Surrogate-model predictions

ML-r2SCAN+rVV10 predicts that rhombohedral PtCoO2(01-12) with a cubic Cu(100) overlayer has a separation work of 2.45 J/m².
ML-r2SCAN+rVV10 gives cubic ErMg(110) with a cubic PdCu3(100) overlayer a separation work of 3.38 J/m².
ML-r2SCAN+rVV10 gives orthorhombic MoGe2(101) with a cubic Co2FeAl(111) overlayer a separation work of 3.85 J/m².
ML-r2SCAN+rVV10 predicts that tetragonal Ba2OTe(001) with a cubic CsPbCl3(100) overlayer has a separation work of 0.41 J/m².
ML-r2SCAN+rVV10 predicts that rhombohedral Ba3P2O8(0001) with a hexagonal Hf3Al3C5(0001) overlayer (remark: this method failed a lab check: work of separation) has a separation work of 0.45 J/m².
ML-r2SCAN+rVV10 predicts that C2 Ni5Ge3(100) on P42/mnm RuO2(100) has a separation work of 2.39 J/m².
ML-r2SCAN+rVV10 predicts that P4/nmm NdSF(001) on R-3m Sr3P2O8(0001) has a separation work of 0.44 J/m².
ML-r2SCAN+rVV10 predicts that orthorhombic BaSiO3(001) with a tetragonal MnPt(101) overlayer (remark: this method failed a lab check: work of separation) has a separation work of 0.94 J/m².
ML-r2SCAN+rVV10 predicts that hexagonal ThIr5(10-10) with a hexagonal Zn(0001) overlayer has a separation work of 3.49 J/m².
ML-r2SCAN+rVV10 gives hexagonal Mg(0001) with a cubic Mo3Ga(110) overlayer a separation work of 2.71 J/m².
ML-r2SCAN+rVV10 gives R-3c Ti2O3(0001) on Pm-3m RuAl(100) a separation work of 3.58 J/m².
ML-r2SCAN+rVV10 predicts that orthorhombic Ca2Ge(001) with a cubic PrHg(100) overlayer (remark: this method failed a lab check: work of separation) has a separation work of 1.43 J/m².
ML-r2SCAN+rVV10 gives cubic Co(111) with a TaN(11-20) (P-62m) overlayer a separation work of 2.97 J/m².
ML-r2SCAN+rVV10 gives cubic Fe3Al(111) with an orthorhombic ZrPtGe(101) overlayer a separation work of 3.53 J/m².
ML-r2SCAN+rVV10 predicts that cubic GaP(110) with a hexagonal Be(0001) overlayer (remark: this method failed a lab check: work of separation) has a separation work of 1.34 J/m².
ML-r2SCAN+rVV10 gives Pnma Ni3B(001) on Pbcn Mo2C(111) a separation work of 4.74 J/m².